glassy 93TiO₂-7Al₂O₃ (mol%); ML-r2SCAN+rVV10 (remark: a learned potential made the glass); formation energy: -3.29 eV/atom
glassy 37.3Ta₂O₅-21.4Bi₂O₃-41.3MgO (mol%); ML-r2SCAN+rVV10 (remark: a learned potential made the glass); formation energy: -2.65 eV/atom
glassy Si₆₂N₁₇H₁₄O₇ (2.168 g/cc); ML-r2SCAN+rVV10 (remark: a learned potential made the glass); formation energy: -0.44 eV/atom
amorphous Si36Ge39Te25; ML-r2SCAN+rVV10 (remark: a learned potential made the glass); formation energy: 0.14 eV/atom
glassy C₄₈H₅₂ (2.050 g/cc); ML-r2SCAN+rVV10 (remark: a learned potential made the glass); formation energy: 0.12 eV/atom
amorphous Si64Mg16Al11Ca9 oxynitride with 50% N; ML-r2SCAN+rVV10 (remark: a learned potential made the glass); formation energy: -2.06 eV/atom
glassy Ga₄₃Si₂₈H₁₁N₁₈ (2.018 g/cc); ML-r2SCAN+rVV10 (remark: a learned potential made the glass); formation energy: -0.13 eV/atom
glassy Zr₀.₉Mg₀.₁O₁.₅₀₂N₀.₂₆₅; ML-r2SCAN+rVV10 (remark: a learned potential made the glass); formation energy: -3.28 eV/atom
amorphous Al49Hf40Ta11 oxide; ML-r2SCAN+rVV10 (remark: a learned potential made the glass); formation energy: -3.41 eV/atom
amorphous Fe46Ba24B19Si11; ML-DFT (r2SCAN) (remark: a learned potential made the glass); formation energy: -0.04 eV/atom
amorphous Si74B26 oxynitride with 48% N; ML-r2SCAN+rVV10 (remark: a learned potential made the glass); formation energy: -1.87 eV/atom
amorphous Bi48Ag32S20; ML-r2SCAN+rVV10 (remark: a learned potential made the glass); formation energy: 0.01 eV/atom
amorphous Cr59Mg41 oxynitride with 7% N; ML-r2SCAN+rVV10 (remark: a learned potential made the glass); formation energy: -2.38 eV/atom
glassy Ge₇Se₆₆Te₂₇; ML-r2SCAN+rVV10 (remark: a learned potential made the glass); formation energy: 0.04 eV/atom
glassy 87HfO₂-13Ta₂O₅ (mol%); ML-r2SCAN+rVV10 (remark: a learned potential made the glass); formation energy: -3.56 eV/atom
glassy C₅₈Si₁₆W₂₃H₃ (2.509 g/cc); ML-r2SCAN+rVV10 (remark: a learned potential made the glass); formation energy: 0.39 eV/atom
glassy As₁₅Ge₇Se₆₂Te₁₆; ML-r2SCAN+rVV10 (remark: a learned potential made the glass); formation energy: -0.01 eV/atom
glassy 55.7Al₂O₃-18.3Ta₂O₅-26.1GeO₂ (mol%); ML-r2SCAN+rVV10 (remark: a learned potential made the glass); formation energy: -2.92 eV/atom
amorphous Zn62Ga23La15 oxide; ML-r2SCAN+rVV10 (remark: a learned potential made the glass); formation energy: -2.04 eV/atom
glassy Si₀.₈₇Zr₀.₁₃O₁.₀₆₃N₀.₆₂₄; ML-r2SCAN+rVV10 (remark: a learned potential made the glass); formation energy: -2.24 eV/atom
glassy 46.8MgO-21.5Al₂O₃-26.6SiO₂-5.1K₂O (mol%); ML-r2SCAN+rVV10 (remark: a learned potential made the glass); formation energy: -3.04 eV/atom
glassy Sb₅₁Te₃₅Si₁₄; ML-r2SCAN+rVV10 (remark: a learned potential made the glass); formation energy: 0.07 eV/atom
melt-quenched amorphous Ni₅₅Zn₃₈Mo₇; ML-DFT (r2SCAN) (remark: a learned potential made the glass); formation energy: -0.05 eV/atom
amorphous Mg55Si45 oxynitride with 50% N; ML-r2SCAN+rVV10 (remark: a learned potential made the glass); formation energy: -2.03 eV/atom